Estimates for ideal, clean interfaces

{"compound": "Pm-3m ScPt3(111) on P21/m Pt6Si5(001)", "method": "ML-predicted r²SCAN+rVV10", "ideal work of separation (W_sep) [J m-2]": 3.47}